Machine-learning estimates, not calculations

Pnma IrGe(001) on P63/mmc Ru(0001) / ML-r²SCAN+rVV10 / work of separation: 3.65 J/m²
R-3m RbErO2(10-14) on F-43m LiZnN(110) / ML-r²SCAN+rVV10 / work of separation: 1.13 J/m²
Fd-3m LaPt2(110) on Pm-3m PaIr3(110) / ML-r²SCAN+rVV10 / work of separation: 4.2 J/m²
P63/mmc Ta3AlC2(0001) on R-3m RbDyS2(0001) / ML-r²SCAN+rVV10 (remark: this method failed a lab check: work of separation) / work of separation: 0.35 J/m²
tetragonal SrZnF4(001)/monoclinic La2Si2O7(011) / ML-r²SCAN+rVV10 / work of separation: 1.14 J/m²
TaN(10-11) (P-6m2)/orthorhombic Ni2Si(100) / ML-r²SCAN+rVV10 / work of separation: 4.52 J/m²
Pm-3m Ni3Si(100) on P-3m1 SnSe2(0001) / ML-r²SCAN+rVV10 (remark: this method failed a lab check: work of separation) / work of separation: 3.01 J/m²
hexagonal Ti(0001)/tetragonal ZrGeO4(001) / ML-r²SCAN+rVV10 (remark: this method failed a lab check: work of separation) / work of separation: 4.12 J/m²
Zr(0001)/TaB(101) / ML-r²SCAN+rVV10 (remark: this method has passed no lab check, and failed one on pairs that react) / work of separation: 4.26 J/m²
trigonal Ta2C(0001)/trigonal Tm2O2S(0001) / ML-r²SCAN+rVV10 (remark: this method failed a lab check: work of separation) / work of separation: 2.75 J/m²
cubic PaN(100)/hexagonal Ti3Se4(10-10) / ML-r²SCAN+rVV10 / work of separation: 1.9 J/m²
Ga(010)/layered boron nitride-type BN(0001) / ML-r²SCAN+rVV10 (remark: this method failed its lab check) / work of separation: 0.29 J/m²
Pnma Ni2Ge(100) on Pm-3m SrMg(100) / ML-r²SCAN+rVV10 / work of separation: 2.21 J/m²
Fm-3m HfC(100) on Fd-3m NdPt2(111) / ML-r²SCAN+rVV10 / work of separation: 2.54 J/m²
cubic LaPb3(110)/cubic ScNiSb(110) / ML-r²SCAN+rVV10 (remark: this method failed a lab check: work of separation) / work of separation: 1.44 J/m²
hexagonal Cd(10-10)/hexagonal Tl(10-10) / ML-r²SCAN+rVV10 / work of separation: 0.96 J/m²
cubic ScAl3(110)/cubic Pd3Sn(111) / ML-r²SCAN+rVV10 / work of separation: 2.9 J/m²
cubic Y2O3(110)/orthorhombic CaPtO3(110) / ML-r²SCAN+rVV10 / work of separation: 2.09 J/m²
cubic TiW(100) [bcc (100)]/rhombohedral Bi4Se3(0001) / ML-r²SCAN+rVV10 / work of separation: 2.66 J/m²
cubic Pr2O3(100)/cubic GaAs(100) / ML-r²SCAN+rVV10 / work of separation: 1.4 J/m²
cubic Al(100)/hexagonal Sr(10-10) / ML-r²SCAN+rVV10 / work of separation: 1.5 J/m²
cubic Au(100)/rhombohedral KErS2(0001) / ML-r²SCAN+rVV10 (remark: this method failed a lab check: work of separation) / work of separation: 0.42 J/m²
cubic HfC(100)/hexagonal NiSb(0001) / ML-r²SCAN+rVV10 / work of separation: 3.04 J/m²
tetragonal CoGa3(100)/tetragonal Sn(110) / ML-r²SCAN+rVV10 / work of separation: 1.57 J/m²